Neural-network predictions for real and hypothetical materials

| compound | space group | system | theory | remark | result |
|---|---|---|---|---|---|
| FeAu2CrS4 | #164 | - | ML-r2SCAN+rVV10 | - | mean linear CTE at 300 K 7 ppm/K |
| Ti(0001) bonded to TiSi2(111) (C49 type) | - | - | ML-r2SCAN+rVV10 | this method failed a lab check | ideal work of separation (W_sep) 4.2 J/m2 |
| Ni2FeSi | #123 | (112) slab | ML-r²SCAN | - | work function φ 4.8 eV |
| Ba2CaEu3Ta3C3O12 | #2 | - | ML-r²SCAN | - | hole effective mass mp* 32 m_0 |
| amorphous S-Si (35 at.% Si, balance S) | - | - | ML-r2SCAN+rVV10 | a learned potential made the glass | energy of formation -0.6 eV atom⁻¹ |
| 4H-SiC(000-1)/Na interface | - | - | ML-r²SCAN | - | energy per unit interface area 2.0 J/m2 |
| Fm-3m InTe(110) on C2/c BiO2(001) | - | - | ML-r2SCAN+rVV10 with HSE06 band edges | this method failed a lab check | Schottky barrier to the conduction band 0.1 eV |
| TiRhSi2 | #62 | - | ML-r²SCAN | - | intraband plasma frequency 2.5 eV |
| SrO(100) [Fm-3m] covered by LaCrO3(001) [Pnma] | - | - | ML-r2SCAN+rVV10 with HSE06 band edges | - | valence band step from SrO to LaCrO3 0.2 eV |
| In0.5Al0.125Ga0.375As/In0.375Al0.625As0.4375P0.5625 heterostructure, coherently strained to (001)-oriented InP | - | - | ML-HSE06 with spin–orbit coupling | this method failed a lab check | valence band step from In0.375Al0.625As0.4375P0.5625 to In0.5Al0.125Ga0.375As 0.3 eV |
| amorphous Te-As-S-Se (23 at.% As, 21 at.% S and 8 at.% Se, balance Te) | - | - | ML-r2SCAN with HSE06's shift | a learned potential made the glass; this method failed a lab check | predicted band gap energy by the Tauc method 0.8 eV |
| In3Si | #123 | - | ML-r²SCAN | - | intraband plasma frequency 9.3 eV |